Estimates from a network trained on simulations for known or invented materials (not first-principles results)

crystal & space group & functional & mean acoustic wave velocity [km/s] \\
\hline
intermetallic Co2RuRh2 & #164 & ML-r²SCAN & 3.8 \\